Surrogate-model predictions

| formula | method | remark | work of separation [J/m²] |
|---|---|---|---|
| NbP(001) [I4$_{1}$md] covered by Sc$_{3}$InN(100) [Pm-3m] | surrogate r²SCAN+rVV10 | - | 3.14 |
| WTe$_{2}$(001) [Pmn2$_{1}$] covered by PtSi(100) [Pnma] | surrogate r²SCAN+rVV10 | - | 0.75 |
| P4/mmm MnIr(110) on F-43m GaAs(110) | surrogate r²SCAN+rVV10 | this method failed a lab check: work of separation | 2.61 |
| Cmcm NbB(001) on P-3m1 SnS2(0001) | surrogate r²SCAN+rVV10 | this method failed a lab check: work of separation | 2.44 |
| AgGaS$_{2}$(110) [I-42d] covered by Pd$_{3}$Sn(100) [Pm-3m] | surrogate r²SCAN+rVV10 | this method failed a lab check: work of separation | 1.8 |
| BiO$_{2}$(100) [C2/c] covered by PtF$_{4}$(110) [Fdd2] | surrogate r²SCAN+rVV10 | - | 0.5 |
| TiSi$_{2}$(010) [Cmcm] covered by HfN(100) [Fm-3m] | surrogate r²SCAN+rVV10 | - | 2.65 |
| FeAl$_{3}$Si$_{2}$(100) [Pbcn] covered by TiC(100) [Fm-3m] | surrogate r²SCAN+rVV10 | - | 2.17 |